Output of a DFT surrogate:

ML-DFT-r2SCAN run on SiO2-MgO-TiO2 glass (molar ratio 59:37:4) (remark: a learned potential made the glass) finished: estimated bandgap with tail states = 3.42 eV
ML-DFT-r2SCAN run on BaYNi3Ag3Pd16 (Pm-3m) finished: incompressibility = 140 GPa
an ML model of a learned potential run on amorphous Al39Si28Sc17Y16 oxide finished: mass per unit volume = 3.28 g/cc
ML-DFT-r2SCAN run on FeAl15Ge16O48 (P312) finished: directionally averaged lattice thermal conductivity κl at room temperature for a monoisotopic composition (Peierls–Boltzmann equation, r2SCAN) = 22.0 W/m·K
ML-DFT-HSE06 run on RaLu2O4 (Fd-3m) finished: formation energy from the elements = -3.25 eV atom⁻¹
ML-DFT-r2SCAN run on Ta2Al3Fe2Ge3 (P2_1/c) (remark: without LO-TO splitting) finished: top zone-centre optical mode = 388 cm⁻¹
ML-DFT-r2SCAN run on Pr17Dy6YO36 (P1) (remark: 4f levels left out) finished: estimated E_gap = 4.38 eV
ML-r²SCAN with HSE06 band edges run on Si(110)–NbRh3 interface (remark: this method failed a lab check) finished: n-SBH = 0.63 eV